Estimates for ideal, clean interfaces

Within estimated r2SCAN+rVV10, Cu3Sn (100) [Pmmn]/V6Si5 (010) [Ibam] is found to have a work per unit area to separate the interface into two free surfaces of 2.72 J m⁻².